Estimates for ideal, clean interfaces

Crystal  Method  Remark  Work of separation W_sep [J m⁻²]
ZrTe(10-11)/SrSb2O6(10-11) interface  ML-predicted r2SCAN+rVV10  this method failed a lab check: work of separation  3.2
ZrH2(101)/CuInO2(11-20) interface  ML-predicted r2SCAN+rVV10  this method failed a lab check: work of separation  1.8
Fm-3m TbAs(100) on Imm2 Cu2GeTe3(121)  ML-predicted r2SCAN+rVV10  -  0.6
Th(100)/MgV2O6(001) interface  ML-predicted r2SCAN+rVV10  this method failed a lab check: work of separation  3
TiRu(100)/Xe(111) interface  ML-predicted r2SCAN+rVV10  this method failed a lab check: work of separation  0.4
R-3 MnTiO3(0001) on P-3m1 BaMg2P2(0001)  ML-predicted r2SCAN+rVV10  -  1.4
Pd2B(110)/Li(100) interface  ML-predicted r2SCAN+rVV10  -  2.4
Hf3Ge2(110)/Cu2GeS3(010) interface  ML-predicted r2SCAN+rVV10  this method failed a lab check: work of separation  3
Co2FeAl(111)/TbPO4(100) interface  ML-predicted r2SCAN+rVV10  this method failed a lab check: work of separation  1.2
Cs(100)/BiOBr(001) interface  ML-predicted r2SCAN+rVV10  this method failed a lab check: work of separation  0.7
Pnma Ni2Si(100) on P21/m ZrS3(001)  ML-predicted r2SCAN+rVV10  this method failed a lab check: work of separation  1.5
Fm-3m Ac(111) on Fm-3m Al(111)  ML-predicted r2SCAN+rVV10  -  2
Ti8C5(01-12)/CoGa3(001) interface  ML-predicted r2SCAN+rVV10  -  3.1
Fd-3m Ge(110) on P63mc ZnO(10-10)  ML-predicted r2SCAN+rVV10  -  1.2
CeO2(110)/PbTi3O7(100) interface  ML-predicted r2SCAN+rVV10  -  1.5
SrAgP(0001)/CuBr(111)A interface  ML-predicted r2SCAN+rVV10  -  1.5